crystal & symmetry & method & Debye temperature [K] \\
\hline
Zr3RhPt2MnIn2 & Amm2 & ML-r2SCAN & 293 \\
CaV4Sn6 & I-42m & ML-r2SCAN & 321 \\